Properties predicted by machine learning for possibly hypothetical materials (not simulated directly)

36.2ZrO2·33SiO2·24.5HfO2·6.4Ta2O5 glass was studied in ML-r²SCAN+rVV10 (remark: a learned potential made the glass), where its ΔE_f equals -3.3 eV per atom. nickel containing dissolved sulfur at 750 kelvin was studied in ML-r2SCAN, where its grain boundary segregation free energy equals -1.2 eV. Within ML-r2SCAN, Mg4Pd3As [R-3m] is found to have a Drude plasma frequency of 5.3 eV. a film of HfIr3 on InP(100) was studied in ML-r2SCAN, where its interface energy E_int equals 0.4 J m-2. GeSiSe3 [Pmm2, No. 25] was studied in ML-HSE06, where its predicted energy gap equals 0.9 eV. Zr as a dilute alloying solute in columbium [Im-3m, No. 229] was studied in ML-r2SCAN, where its ΔH_sol (elemental solute reference) equals 0.4 eV. Si0.89La0.11O1.415N0.354 glass was studied in an ML model of a learned potential, where its ρ equals 2.9 g/cm^3. Ga3Ge2 (02-21) [R-3m, No. 166] was studied in ML-r2SCAN, where its surface energy σ equals 0.6 J m-2. 1L SnSe on an Ag(111) electrode was studied in ML-r²SCAN+rVV10, where its unrelaxed W_sep equals 0.9 J m-2. Within ML-r²SCAN+rVV10, monolayer WSe2 on Hf(10-10) is found to have an unrelaxed W_sep of 1.7 J m-2. BiTa3O9 [P21/m] was studied in ML-HSE06, where its predicted energy gap equals 4.3 eV. Within ML-r²SCAN+rVV10, Cs5CuTeO6 [P-43m, No. 215] is found to have an E_form of -1.4 eV per atom.